Machine-learning estimates for known or invented materials

Crystal, Functional, Remark, Interfacial cleavage energy [J m-2]
Mo₂C(101) (ζ-Fe2N structure)/Ru(0001) interface, ML-r2SCAN+rVV10, this method failed a lab check, 4.55
CaCO₃(101̄4) (calcite structure)/RuAl(110) interface, ML-r2SCAN+rVV10, this method failed a lab check, 0.69
LaGaO₃(010) (orthorhombic perovskite structure)/W(110) interface, ML-r2SCAN+rVV10, this method failed a lab check, 2.95
SrHfO₃(001) (orthorhombic perovskite structure)/Au(001) interface, ML-r2SCAN+rVV10, this method failed a lab check, 1.00
Sc-terminated ScB₂(0001) (aluminium diboride structure)/TiN(001) interface, ML-r2SCAN+rVV10, this method failed a lab check, 2.27
Pt(111) on Ti-ended TiB2(0001) (aluminium diboride structure), ML-r2SCAN+rVV10, this method failed a lab check, 6.21
Ga₂O₃(112̄0) (corundum structure)/Ni(001) interface, ML-r2SCAN+rVV10, this method failed a lab check, 2.01
Tl(0001) on GeO2(100) (rutile structure), ML-r2SCAN+rVV10, this method failed a lab check, 0.54
V(110) on Al-ended Ti2AlN(0001) (211 MAX structure), ML-r2SCAN+rVV10, this method failed a lab check, 4.08
Si₃N₄(0001) (β-silicon nitride structure)/Cu(111) interface, ML-r2SCAN+rVV10, this method failed a lab check, 1.70
TiAl-terminated Ti₃AlC(111) (antiperovskite structure)/W(110) interface, ML-r2SCAN+rVV10, this method failed a lab check, 5.63
ZnWO₄(010) (wolframite structure)/Sn(100) interface, ML-r2SCAN+rVV10, this method failed a lab check, 0.44
Cu(111) on Al-ended AlB2(0001) (aluminium diboride structure), ML-r2SCAN+rVV10, this method failed a lab check, 3.09
NbSi₂(0001) (C40 structure)/Cr(110) interface, ML-r2SCAN+rVV10, this method failed a lab check, 4.43
TaB(101) (CrB structure)/Sb(0001) interface, ML-r2SCAN+rVV10, this method failed a lab check, 1.53
Rh(001) on N-ended TaN(0001) (tungsten carbide structure), ML-r2SCAN+rVV10, this method failed a lab check, 4.02
B-terminated Mo₂B(001) (CuAl2 structure)/Rh(111) interface, ML-r2SCAN+rVV10, this method failed a lab check, 5.03
MoSi₂(001) (molybdenum disilicide structure)/Pt(001) interface, ML-r2SCAN+rVV10, this method failed a lab check, 5.15
RuB₂(110) (ruthenium diboride structure)/Os(0001) interface, ML-r2SCAN+rVV10, this method failed a lab check, 4.79
W₂C(101) (ζ-Fe2N structure)/Li(110) interface, ML-r2SCAN+rVV10, this method failed a lab check, 2.60
Mo(110) on OsO2(110) (rutile structure), ML-r2SCAN+rVV10, this method failed a lab check, 3.94
Ca-terminated CaSnO₃(010) (orthorhombic perovskite structure)/Pb(001) interface, ML-r2SCAN+rVV10, this method failed a lab check, 0.49
Al(001) on TaN-ended Ta2N(−12−11) (ε-Fe2N structure), ML-r2SCAN+rVV10, this method failed a lab check, 3.18
IrO₂(110) (rutile structure)/Ag(111) interface, ML-r2SCAN+rVV10, this method failed a lab check, 1.82
HfSiO₄(100) (zircon structure)/Cd(0001) interface, ML-r2SCAN+rVV10, this method failed a lab check, 0.50
Au(111) on Ta2C(0001) (anti-CdI2 structure), ML-r2SCAN+rVV10, this method failed a lab check, 4.21
TiSi(001) (FeB structure)/Ti(0001) interface, ML-r2SCAN+rVV10, this method failed a lab check, 3.87
HfSiO₄(100) (zircon structure)/Tl(0001) interface, ML-r2SCAN+rVV10, this method failed a lab check, 0.47
TaN(112̄0) (ε-TaN structure)/Pd(001) interface, ML-r2SCAN+rVV10, this method failed a lab check, 2.69
BaO-terminated BaTiO₃(001) (cubic perovskite structure)/CoAl(110) interface, ML-r2SCAN+rVV10, this method failed a lab check, 0.66
CuAu(101) on Y2SiO5(−111) (X2 oxyorthosilicate structure), ML-r2SCAN+rVV10, this method failed a lab check, 0.94
Ir(001) on ZnO(11−20) (wurtzite structure), ML-r2SCAN+rVV10, this method failed a lab check, 2.03